Machine-learning estimates, not calculations

When Pm-3m VTc(100) on Pmn21 Ag3PS4(100) is calculated with ML-predicted r²SCAN+rVV10 (remark: this method failed a lab check: work of separation), the interfacial work of separation is 3.4 J/m². We ran ML-predicted r²SCAN+rVV10 on Hf3AlN(021) covered by Ru(10-10) and found that its interfacial work of separation is 5.3 J/m². We ran ML-predicted r²SCAN+rVV10 on P63mc MgTe(10-10) on I4/mcm BaTe2(100) and found that its interfacial work of separation is 0.9 J/m². We ran ML-predicted r²SCAN+rVV10 on Y2Si2O7(110) covered by SiS2(100) and found that its interfacial work of separation is 0.2 J/m².